Approximate values from a learned model for possibly hypothetical materials (not first-principles results):

Calculations on lithium arsenide (Li<sub>3</sub>As) (P6<sub>3</sub>/mmc) with ML-r²SCAN+rVV10 yield a mean κ<sub>lat</sub> at room temperature with no phonon–isotope scattering (r2SCAN phonon BTE) of 3.5 W/(m·K). Calculations on K₁₂P₇RuCl₃₆ (P4/nbm, tetragonal) with ML-r²SCAN+rVV10 yield an estimated bandgap energy of 0.86 eV.